Q: What does ML-DFT-HSE06 give for orthorhombic As4Cd2Si (110) [Pnma, no. 62] (from the bulk band edges)?
A: The valence band maximum below the vacuum level is 5.0 eV.

Task: estimate the ML-r2SCAN+rVV10 result for rhombohedral CsNdTe2 (0001) [R-3m, no. 166].
Answer: E_surf 0.4 J m⁻²

Q: What does ML-DFT-r2SCAN give for tetragonal Ba3O20Ra9Zr [P4/nmm, no. 129]?
A: The predicted band gap Eg is 2.1 eV.

Task: estimate the ML-r2SCAN+rVV10 result for tetragonal Be2CdHgSe4 (110) [I-42m, no. 121].
Answer: E_surf 0.5 J m⁻²

Q: What does ML-DFT-HSE06 give for monoclinic GeK4Mo6S40Se8 [P2/m, no. 10]?
A: The predicted band gap Eg is 2.3 eV.

Task: estimate the ML-DFT-r2SCAN result for trigonal potassium scandium tungstate [P-3m1, no. 164].
Answer: low-frequency dielectric constant 8

Q: What does ML-r2SCAN+rVV10 with HSE06 band edges give for the NaTaO3(120)–Cr(110) interface?
A: The Schottky barrier Φn is 0.0 eV.

Q: What does ML-DFT-r2SCAN give for tetragonal BNbPt [P4/nmm, no. 129]?
A: The bulk modulus B is 263 GPa.

Q: What does ML-DFT-HSE06 give for triclinic Li2Sr4P6O18·2H2O (100) [P-1, no. 2] (from the bulk band edges)?
A: The valence band maximum below the vacuum level is 8.2 eV.

Task: estimate the ML-DFT-r2SCAN result for Ni4Ta2O9 [P-3c1].
Answer: average lattice thermal conductivity κL at 300 K without isotope scattering (Boltzmann transport equation, r2SCAN) 8 W/m·K

Q: What does ML-DFT-r2SCAN give for monoclinic Ho6IrO12 (111) [C2/c, no. 15] (remark: 4f levels left out)?
A: The valence band maximum below the vacuum level is 5.8 eV.

Task: estimate the ML-DFT-r2SCAN result for tetragonal Cu2O2Sr [I41/amd, no. 141] (calculated at 300 K).
Answer: phonon thermal conductivity of the isotopically pure crystal 2.4 W/m·K

Task: estimate the ML-DFT-r2SCAN result for VSi2/ZnTe(110).
Answer: specific interface energy γi 1.7 J m⁻²

Q: What does ML-DFT-HSE06 give for rhombohedral Cu2LiSbSe3Te [R-3m, no. 166]?
A: The predicted band gap Eg is 0.1 eV.

Q: What does ML-r2SCAN with HSE06's shift give for a-Ag0.3Te0.26Se0.44 (remark: a learned potential made the glass; this method failed a lab check)?
A: The predicted Tauc band gap is 0.5 eV.

Q: What does ML-r2SCAN with hybrid band edges give for amorphous Ti0.6Ca0.4O1.6 on GaN (remark: a learned potential made the glass; this method failed a lab check)?
A: The ΔEc (Ti0.6Ca0.4O1.6 relative to GaN) is 1.2 eV.

Task: estimate the ML-r2SCAN with HSE06 band edges result for N on the P site (NP) in cubic GaIn3P4 [P-43m, no. 215] (remark: further charges may be stable).
Answer: (-/0) defect level above the top of the valence band 1.8 eV

Task: estimate the ML-DFT-PBEsol result for DyNi4Cd [F-43m].
Answer: bulk modulus B 156 GPa

Task: estimate the ML-DFT-r2SCAN result for amorphous Sc57La35As8 oxide (remark: a learned potential made the glass).
Answer: energy of formation -3.4 eV atom⁻¹

Task: estimate the ML-DFT-r2SCAN result for Nb3Pb/AlGaAs2(001).
Answer: specific interface energy γi 0.5 J m⁻²

Task: estimate the ML-DFT-r2SCAN result for a Nb3Hf/a-ZrO2 stack, with 2 O/nm² at the interface (remark: a learned potential made the glass).
Answer: unrelaxed work of separation 3.7 J m⁻²

Task: estimate the ML-HSE06 with spin–orbit coupling result for the In0.4375Ga0.5625As0.375Sb0.625/In0.375Al0.5Ga0.125As heterojunction grown on InP(001) (remark: this method failed a lab check).
Answer: ΔEv (In0.4375Ga0.5625As0.375Sb0.625 relative to In0.375Al0.5Ga0.125As) 0.9 eV

Task: estimate the ML-DFT-r2SCAN result for trigonal barium antimonate (10-10) [P-31m, no. 162] (from the bulk band edges).
Answer: valence band maximum below the vacuum level 7.1 eV

Task: estimate the ML-r2SCAN+rVV10 result for monoclinic GeS12Zn11 [C2, no. 5].
Answer: bulk modulus B 75 GPa

Task: estimate the ML-r2SCAN+rVV10 with HSE06 band edges result for the CaTiO3(100)–Ni(001) interface.
Answer: Schottky barrier Φn 0.2 eV

Q: What does ML-r2SCAN+rVV10 give for a-Ga0.4Al0.32Si0.28O1.64 (remark: a learned potential made the glass)?
A: The mass density ρm is 3.6 g/cc.

Q: What does ML-r2SCAN+rVV10 give for LaMgBi3 [Pbcm]?
A: The predicted band gap Eg is 0.0 eV.

Task: estimate the ML-DFT-r2SCAN result for cubic HfSnW6 [F4132, no. 210].
Answer: formation energy per atom 0.1 eV atom⁻¹

Task: estimate the ML-DFT-HSE06 result for monoclinic Ca3O9W2 [C2/c, no. 15].
Answer: high-frequency dielectric constant 4.2

Q: What does ML-r2SCAN with HSE06 band edges give for a N-on-Al antisite (NAl) in monoclinic Al7LuN8 [Cm, no. 8] (remark: further charges may be stable)?
A: The (0/+) defect level above the top of the valence band is 1.8 eV.

Q: What does an ML model of a dielectric-dependent hybrid with spin–orbit coupling give for the BaGe0.25Hf0.75O3/Pb0.5Ca0.5HfO3 heterojunction grown on Sr0.5Ca0.5SnO3(001) (remark: this method failed a lab check)?
A: The ΔEc (Ca0.5Pb0.5HfO3 relative to BaHf0.75Ge0.25O3) is -0.2 eV.

Task: estimate the ML-DFT-r2SCAN result for trigonal Ga3LiTi2 (11-20) [P-3m1, no. 164].
Answer: ΔE_NH3* (r2SCAN) -1.1 eV